# Machine-learning estimates

CuMn3O4 in No. 12 by ML-r²SCAN+U and HSE06 → low-frequency dielectric constant 13.8
Cd4ZnSe5 in R3m by ML-DFT-r2SCAN (remark: without LO-TO splitting) → ω_max(Γ) 218 cm⁻¹
PdP2O6 in No. 53 by ML-DFT-r2SCAN (remark: without LO-TO splitting) → ω_max(Γ) 1242 cm⁻¹
amorphous Sb23Ge19Se8Te50 by an ML model of a learned potential → mass per unit volume 5.70 g/cc
Ca6NiSc in No. 163, diffusion of interstitial Ca, path: the easiest by ML-r²SCAN on a learned potential's paths → migration energy 0.14 eV
bismuth(0001) on a tantalum pentoxide (110) substrate by ML-r²SCAN+rVV10 with HSE06 band edges → n-type SBH 2.15 eV
CuAu2Te4 in No. 12 by ML-DFT-r2SCAN → enthalpy of formation -0.03 eV atom⁻¹
potassium(100) [Im-3m]/zirconia(001) [P4_2/nmc] interface by ML-r²SCAN+rVV10 with HSE06 band edges (remark: this method failed a lab check) → n-type SBH 0.48 eV
4H silicon carbide (10-10) deposited on SrMg2As2(10-11) [P-3m1] by ML-r²SCAN+rVV10 (remark: this method failed a lab check) → interface separation energy 1.34 J/m2
Si2B2O7 in No. 14, neutral B vacancy, B-rich conditions by ML-DFT-r2SCAN → energy of formation 10.78 eV
Ba2ZnSbTe5 in Cmc21, (111) surface by ML-r²SCAN+rVV10 → surface energy per unit area 0.41 J/m2
Tb2AuSb4 in No. 115, (112) slab by ML-r²SCAN+rVV10 → work function 4.47 eV